Surrogate-model predictions

{"compound": "CuPd(110) on MgTiO3(0001) (ilmenite structure)", "method": "surrogate r2SCAN+rVV10", "remark": "this method failed a lab check: a work of adhesion's change between two substrates", "interface separation energy [J/m2]": 1}
{"compound": "BaMoO₄(001)/tetragonal BaTiO₃(100) junction", "method": "surrogate r2SCAN+rVV10", "work of separation per unit area [J/m2]": 1.2}
{"compound": "Y₅Si₃(101̄0)/In(110) junction", "method": "surrogate r2SCAN+rVV10", "work of separation per unit area [J/m2]": 2.1}
{"compound": "P63/mmc LaSeF(10-10) on I4/mmm Ba2ZrO4(001)", "method": "surrogate r2SCAN+rVV10", "work of separation per unit area [J/m2]": 0.9}
{"compound": "Tm₂O₂S(0001)/AlAsO₄(0001) junction", "method": "surrogate r2SCAN+rVV10", "work of separation per unit area [J/m2]": 1.3}
{"compound": "Fe(100)/TiIr₃(111) junction", "method": "surrogate r2SCAN+rVV10", "work of separation per unit area [J/m2]": 4.6}
{"compound": "TaB(001)/TaRu(110) junction", "method": "surrogate r2SCAN+rVV10", "work of separation per unit area [J/m2]": 5.7}
{"compound": "Ta₂AlC(0001)/SrPd₅(101̄0) junction", "method": "surrogate r2SCAN+rVV10", "work of separation per unit area [J/m2]": 5}